Estimates, from a fitted model

For each compound: ML-estimated electronic dielectric constant; ML-estimated Debye temperature Θ_D [K]; ML-estimated energy gap [electronvolts]
Sn₀.₅Pb₀.₅Se: 24.5 184 0.23
MnTe₄Bi₀.₁₆Sb₁.₈₄ (R3̄m): 31.7 168 0.20
MnCr₂Se₄: 9.4 255 1.1
CoHgF4: 2.62 251 3.9
Pb₀.₆₇Sn₀.₃₃Te: 37.7 179 0.12
K₂Li₉H₁₆N₉: 2.58 475 3.8
Ta₂CuPb₃O₉: 5.8 290 2.4
Sc₄Ge₅S₁₆: 5.8 284 2.5
CuH₂: 6.5 412 2.9
Sr₂Mg₂Fe₁₂O₂₂: 4.83 502 2.0
MnBi₀.₀₇Sb₁.₉₃Te₄: 30.3 164 0.17
NaPb₃I₇: 6.3 107 2.4
CaAl₂SiSe₆: 5.6 245 3.2
KDyBr₄: 3.01 133 5.0
TlIn₃Se₂S₃: 6.9 182 1.9
Nd₂Si₂S₇: 5.8 289 3.0
SiFe₄P₁₂: 19.1 706 0.46
AlAuSe₂: 6.8 179 2.1
Si₀.₅₃Sn₀.₄₇Te: 14.3 169 0.69
Rh0.536Fe0.134Se2: 15.7 274 0.66
IrBr₂O: 10.4 154 1.1
Pb₀.₂₃Sn₀.₇₇Se: 25.0 195 0.45
Ni₀.₄₈Cu₀.₅₂Cr₂S₄: 11.5 361 0.64
Br₄Pb (C2/c): 4.85 101 2.1